Estimates, from a fitted model

# ML-estimated hardness [GPa]; ML-estimated characteristic Debye temperature [K]
Sc2Ni2Pd4B (scandium nickel palladium boride): 7.2 325
Dy2Zr2O7 (dysprosium zirconium oxide): 12.5 517
Ti-Pd-Sn compound Ti5PdSn3: 4.75 330
Tb0.92Y0.08RhIn5: 2.18 250
Tl2TaCuS4 (thallium tantalum copper sulfide): 1.24 146
Hf-Sn-Hg-Rh compound HfSnHgRh: 3.43 209
DyP6 (dysprosium phosphide): 6.0 381
Ti3N2: 11.7 656